ML-r²SCAN predicts that Zn2Al2O5 (Pmc2_1, No. 26) has a predicted band gap of 2.6 eV.
ML-r2SCAN+rVV10 on a learned potential's paths predicts that Sc migration by the interstitial mechanism in Sc5AuBi3 (P63/mcm) (path: the easiest) has a migration barrier of 0.5 eV.